TlAgTe(001) deposited on Rb2PtCl6(111)
functional: ML-r2SCAN+rVV10
remark: this method failed a lab check
work of separation W_sep: 0.33 J/m^2

In(101) deposited on Ru(10-11)
functional: ML-r2SCAN+rVV10
remark: this method failed a lab check
work of separation W_sep: 3.27 J/m^2

monoclinic Al2O3(100) deposited on AlSb(111)B
functional: ML-r2SCAN+rVV10
remark: this method failed a lab check
work of separation W_sep: 0.61 J/m^2

Pcca BiGaO3(001) on Fm-3m CaF2(110)
functional: ML-r2SCAN+rVV10
remark: this method failed a lab check
work of separation W_sep: 0.68 J/m^2

BeS(110) deposited on Li2O(111), coincidence cell 2
functional: ML-r2SCAN+rVV10
remark: this method failed a lab check
work of separation W_sep: 0.28 J/m^2

CoSi2(111) deposited on TiSi2(010) (Fddd)
functional: ML-r2SCAN+rVV10
remark: this method failed a lab check
work of separation W_sep: 2.91 J/m^2

Immm CsS(010) on P42/nmc HfO2(101), fit 3
functional: ML-r2SCAN+rVV10
remark: this method failed a lab check
work of separation W_sep: 0.59 J/m^2

Fd-3m PrMg2(110) on P63/mmc Ta4AlN3(0001)
functional: ML-r2SCAN+rVV10
remark: this method failed a lab check
work of separation W_sep: 2.97 J/m^2

Pd2B(101) deposited on Ta2Se3(10-1)
functional: ML-r2SCAN+rVV10
remark: this method failed a lab check
work of separation W_sep: 1.00 J/m^2

TiN(100) deposited on ScBO3(10-14)
functional: ML-r2SCAN+rVV10
remark: this method failed a lab check
work of separation W_sep: 0.93 J/m^2

InP(100) deposited on SnSe(010) (Cmcm)
functional: ML-r2SCAN+rVV10
remark: this method failed a lab check
work of separation W_sep: 0.58 J/m^2

cubic LaAlO3(100) deposited on RbSmO2(10-14)
functional: ML-r2SCAN+rVV10
remark: this method failed a lab check
work of separation W_sep: 2.25 J/m^2

TaO2(100) deposited on MgV2O6(201)
functional: ML-r2SCAN+rVV10
remark: this method failed a lab check
work of separation W_sep: 1.50 J/m^2

LaH2(110) deposited on LaInO3(100)
functional: ML-r2SCAN+rVV10
remark: this method failed a lab check
work of separation W_sep: 1.85 J/m^2

Al(111) deposited on Gd2O3(110)
functional: ML-r2SCAN+rVV10
remark: this method failed a lab check
work of separation W_sep: 1.23 J/m^2

P41212 SiO2(100) on Ia-3 Dy2O3(110)
functional: ML-r2SCAN+rVV10
remark: this method failed a lab check
work of separation W_sep: 2.91 J/m^2

KN3(112) deposited on tetragonal GeO2(100)
functional: ML-r2SCAN+rVV10
remark: this method failed a lab check
work of separation W_sep: 0.61 J/m^2

PtP2(100) deposited on Co2FeSi(110)
functional: ML-r2SCAN+rVV10
remark: this method failed a lab check
work of separation W_sep: 3.15 J/m^2

P63mc MgTe(10-10) on Pnnm RuP2(010)
functional: ML-r2SCAN+rVV10
remark: this method failed a lab check
work of separation W_sep: 0.79 J/m^2

Rh(100) deposited on CaF2(111)
functional: ML-r2SCAN+rVV10
remark: this method failed a lab check
work of separation W_sep: 0.60 J/m^2

P-31m Ta2N(10-10) on Fd-3m ZnGa2O4(110)
functional: ML-r2SCAN+rVV10
remark: this method failed a lab check
work of separation W_sep: 3.12 J/m^2

tetragonal YSi2(001) deposited on Ti3AlC(110)
functional: ML-r2SCAN+rVV10
remark: this method failed a lab check
work of separation W_sep: 4.07 J/m^2

ThOSe(001) deposited on BaAgSb(0001)
functional: ML-r2SCAN+rVV10
remark: this method failed a lab check
work of separation W_sep: 0.56 J/m^2

KLuS2(10-14) deposited on MgSiN2(010)
functional: ML-r2SCAN+rVV10
remark: this method failed a lab check
work of separation W_sep: 0.96 J/m^2